Estimated by a model fitted to DFT

cubic KCl(110)/hexagonal SrCuAs(10-10) stack; surrogate r2SCAN+rVV10; W_sep: 0.44 J m-2
body-centered cubic Ta(110)/rhombohedral RbSmS2(0001) stack; surrogate r2SCAN+rVV10 (remark: this method failed a lab check: work of separation); W_sep: 0.29 J m-2
cubic RuAl(110)/cubic CrN(100) stack; surrogate r2SCAN+rVV10 (remark: this method failed a lab check: work of separation); W_sep: 2.66 J m-2
I41/amd YPO4(100) on Fm-3m SrF2(111); surrogate r2SCAN+rVV10; W_sep: 1.05 J m-2
Pmmn CuTe(001) on I-42d ZnCN2(110); surrogate r2SCAN+rVV10 (remark: this method failed a lab check: work of separation); W_sep: 0.27 J m-2
P6/mmm YGa2(11-20) on Cmcm TiSi2(010); surrogate r2SCAN+rVV10; W_sep: 2.81 J m-2
cubic Laves phase NdMg2(100)/tetragonal Sr2TiO4(001) stack; surrogate r2SCAN+rVV10 (remark: this method failed a lab check: work of separation); W_sep: 1.45 J m-2
orthorhombic Sr2Ta2O7(010)/cubic ZnAl2O4(100) stack; surrogate r2SCAN+rVV10; W_sep: 1.29 J m-2
Ga(010) on MoC(10−10) (tungsten carbide structure); surrogate r2SCAN+rVV10 (remark: this method has passed no lab check, and failed one on pairs that react); W_sep: 2.68 J m-2
tetragonal TaRu(110)/cubic YZn(110) stack; surrogate r2SCAN+rVV10; W_sep: 3.38 J m-2
cubic Rb2Se(111)/CrVO4-type InVO4(010) stack; surrogate r2SCAN+rVV10; W_sep: 0.48 J m-2
cubic TaN(100)/cubic Co2MnSi(110) stack; surrogate r2SCAN+rVV10; W_sep: 3.07 J m-2
tetragonal Si3Ge(210) [diamond structure (310)]/tetragonal Ba3TiS5(001) stack; surrogate r2SCAN+rVV10; W_sep: 1.12 J m-2
MgCu2-type HfMo2(100)/hexagonal Tb(0001) stack; surrogate r2SCAN+rVV10; W_sep: 3.78 J m-2
cubic ScPt(110)/cubic LaH2(110) stack; surrogate r2SCAN+rVV10; W_sep: 1.42 J m-2
I41/amd Mo2N(001) on I41/a HfGeO4(001); surrogate r2SCAN+rVV10 (remark: this method failed a lab check: work of separation); W_sep: 1.87 J m-2
orthorhombic CdP2(100)/monoclinic AlGa3N4(010) [wurtzite (11-20)] stack; surrogate r2SCAN+rVV10; W_sep: 1.05 J m-2
body-centered cubic Nb(110)/cubic ZnTe(100) stack; surrogate r2SCAN+rVV10 (remark: this method failed a lab check: work of separation); W_sep: 1.84 J m-2
orthorhombic V2MoO8(010)/monoclinic LaTaO4(001) stack; surrogate r2SCAN+rVV10; W_sep: 1.17 J m-2
monoclinic Nb2Se3(10-1)/tetragonal SrMoO4(101) stack; surrogate r2SCAN+rVV10 (remark: this method failed a lab check: work of separation); W_sep: 0.48 J m-2
TaN(10-10) [P-6m2]/hexagonal Ru(10-11) stack; surrogate r2SCAN+rVV10; W_sep: 2.96 J m-2
Cmcm FeAl6(001) on C2/m Nb2Se(100); surrogate r2SCAN+rVV10; W_sep: 1.93 J m-2
rhombohedral Ti8C5(0001)/monoclinic Te2O5(001) stack; surrogate r2SCAN+rVV10 (remark: this method failed a lab check: work of separation); W_sep: 4.19 J m-2
cubic Fe4N(111)/CuAu-I-type MnPt(110) stack; surrogate r2SCAN+rVV10; W_sep: 3.86 J m-2